Surrogate-model predictions

vanadium dihydride (110) [Fm-3m]/titanium diboride (10-12) [P6/mmm]; ML-r2SCAN+rVV10; ideal work of separation: 3.83 J/m²
Fm-3m VN(100) on Pm-3m RbAu(110); ML-r2SCAN+rVV10 (remark: this method failed a lab check: work of separation); ideal work of separation: 0.72 J/m²
Be(0001) on BaO-ended BaZrO3(001) (cubic perovskite structure); ML-r2SCAN+rVV10 (remark: this method failed a lab check: a work of adhesion's change between two substrates); ideal work of separation: 0.88 J/m²
Ni3Sn4 (100) [C2/m]/CaGeN2 (001) [I-42d]; ML-r2SCAN+rVV10 (remark: this method failed a lab check: work of separation); ideal work of separation: 1.97 J/m²
cobalt (100) [Fm-3m]/PaAs2 (001) [P4/nmm]; ML-r2SCAN+rVV10; ideal work of separation: 3 J/m²
SrSn2As2 (0001) [R-3m]/SrMg2Sb2 (0001) [P-3m1]; ML-r2SCAN+rVV10 (remark: this method failed a lab check: work of separation); ideal work of separation: 0.44 J/m²
Im-3m Ir3Ge7(110) on R-3m KTbS2(10-14); ML-r2SCAN+rVV10 (remark: this method failed a lab check: work of separation); ideal work of separation: 0.89 J/m²
palladium silicide (10-10) [P-62m]/Ba2ZnAs2 (010) [Ibam]; ML-r2SCAN+rVV10 (remark: this method failed a lab check: work of separation); ideal work of separation: 1.46 J/m²